Machine-learning estimates for possibly hypothetical materials

In0.25Ga0.75As0.4375P0.5625/GaAs1−xPx (x = 0.875) heterojunction, coherently strained to (001)-oriented GaP by ML-HSE06+SOC -> estimated first layer's gap 1.62 eV
InSb/Cd0.6875Mg0.3125Se0.125Te0.875 heterojunction, coherently strained to (001)-oriented InP by ML-HSE06+SOC -> estimated first layer's gap 0.116 eV